Calculated results with some random noise added

approximate r2SCAN predicts that Cl_i diffusion in zinc blende BAs [F-43m, no. 216] (q=+1) has a 3D migration barrier of 1.4 eV.
approximate r2SCAN predicts that Hf_i diffusion in β-Ga2O3 [C2/m, no. 12] (q=+4) (remark: In r2SCAN a form with the displaced host atom further from the guest, or the host further rearranged, lies up to 0.4 eV below the lowest compact form) has a migration energy (Em) parallel to [0 0 1] of 1.15 eV.
approximate r2SCAN gives Cu_i diffusion in hexagonal La2O3 [P-3m1, no. 164] (q=+2, unpaired electrons: 1) (remark: The lowest form's or the saddle's largest moves, in the smaller cell and then in HSE06, add up to over 0.8 Å, so HSE06's value is less sure) a migration barrier within the (0 0 1) plane of 0.77 eV.
approximate HSE06 predicts that Hf_i diffusion in 3C-SiC [F-43m, no. 216] (q=+4) has a 3D migration barrier of 2.8 eV.
approximate r2SCAN predicts that diffusion of oxygen-site nitrogen via oxygen vacancies in corundum Al2O3 [R-3c, no. 167] (q=+1) has a 3D migration barrier of 2.39 eV.
approximate r2SCAN predicts that diffusion of tantalum-site titanium via tantalum vacancies in WC-type TaN [P-6m2, no. 187] has a migration barrier within the (0 0 1) plane of 3.79 eV.
approximate r2SCAN gives Ag_i diffusion in Al1 As1 (q=+1) a 3D migration barrier of 0.35 eV.
approximate r2SCAN predicts that N_i diffusion in ordered ferroelectric Hf0.5Zr0.5O2 [Pc, no. 7] (q=-3) has a migration energy (Em) parallel to [1 0 0] of 1.82 eV.
approximate r2SCAN gives diffusion of nitrogen-site sulfur via nitrogen vacancies in rock salt ZrN [Fm-3m, no. 225] a 3D migration barrier of 3.56 eV.
approximate r2SCAN predicts that Ta_i diffusion in tetragonal SnO [P4/nmm, no. 129] (q=+2, unpaired electrons: 1) (remark: r2SCAN's barrier changed by +0.33 eV from the smaller supercell to the larger, so it may not be converged in the cell's size; In r2SCAN a form with the displaced host atom further from the guest, or the host further rearranged, lies up to 0.5 eV below the lowest compact form) has a migration barrier within the (0 0 1) plane of 2.01 eV.
approximate r2SCAN predicts that Ca_i diffusion in orthorhombic YF3 [Pnma, no. 62] (q=+2) has a migration energy (Em) parallel to [0 1 0] of 1.18 eV.
approximate r2SCAN gives S_i diffusion in monoclinic ZrO2 [P2_1/c, no. 14] (q=+2) a migration barrier within the (1 0 0) plane of 2.09 eV.
approximate r2SCAN predicts that Mo migration by the vacancy mechanism in Ag [Fm-3m] (fcc, on Ag's site, paired with a vacancy of Ag) has a 3D migration barrier of 0.81 eV.
approximate HSE06 predicts that Ga_i diffusion in bulk 2H-MoS2 [P6_3/mmc, no. 194] (q=+1) (remark: r2SCAN's barrier changed by -0.12 eV from the smaller supercell to the larger, so it may not be converged in the cell's size) has a migration barrier within the (0 0 1) plane of 1.16 eV.
approximate HSE06 gives Li_i diffusion in garnet Y3Al5O12 [Ia-3d, no. 230] (q=+1) a 3D migration barrier of 0.16 eV.
approximate r2SCAN gives C_i diffusion in hcp Ti [P6_3/mmc, no. 194] a migration barrier within the (0 0 1) plane of 2.31 eV.